Estimates from a network trained on simulations for possibly hypothetical materials.

[ML-r2SCAN] Al2Ir2Eu (P4/nmm, tetragonal): bulk modulus B_0 = 137 GPa
[ML-r2SCAN+rVV10] ordered Cs1.5Rb1.5Nb2I4.5Br4.5 (Cc, monoclinic): bulk modulus B_0 = 13.9 GPa
[ML-PBEsol] AgSc5 (Cm, monoclinic): bulk modulus B_0 = 63 GPa
[ML-r2SCAN] InCaAs (P2_1/m, monoclinic): bulk modulus B_0 = 41.5 GPa
[ML-r2SCAN+rVV10] V2PdO6 (C2/m, monoclinic): bulk modulus B_0 = 68 GPa
[ML-r2SCAN+rVV10] Ba16As5P5Se2 (P-42_1m, tetragonal): bulk modulus B_0 = 35.6 GPa
[ML-r2SCAN+rVV10] MoRuTeS3 (P6_3/mmc, hexagonal): bulk modulus B_0 = 53 GPa
[ML-r2SCAN] AgCdMg2Li2Br15 (C2, monoclinic): bulk modulus B_0 = 12.8 GPa
[ML-r2SCAN+rVV10] Ge10H12CdN10O4S2 (P21/c): bulk modulus B_0 = 26.5 GPa
[ML-r2SCAN+rVV10] MnSi2O6 (P-31m, trigonal): bulk modulus B_0 = 294 GPa
[ML-r2SCAN+rVV10] Mg2SrSiGe2N6 (P1, triclinic): bulk modulus B_0 = 150 GPa
[ML-r2SCAN+rVV10] MnAg2Se3 (C2/c, monoclinic): bulk modulus B_0 = 62 GPa
[ML-r2SCAN] ordered Sr0.5Ca0.5Si2 (F-43m, cubic): bulk modulus B_0 = 61 GPa
[ML-r2SCAN] Ir5ScBa4 (Cm, monoclinic): bulk modulus B_0 = 43.8 GPa
[ML-r2SCAN] NaCa2Sc4Ni5Ge2 (P4/nmm): bulk modulus B_0 = 49.7 GPa
[ML-r2SCAN] Ti2Be5N6 (C2/c, monoclinic): bulk modulus B_0 = 222 GPa